Rough figures, taken from calculations and perturbed at random

Compound & Symmetry & System & Theory & Binding energy (positive if they attract) (Fermi level at the valence band's top) [eV] \\
\hline
alpha-Al2O3 & R-3c & Mg on Al's site next to a vacancy of O & approximate HSE06 & 0.34 \\